Formula; Space group; Functional; Shear modulus [GPa]
Fe2CuIr4S9; Amm2; ML-r2SCAN; 51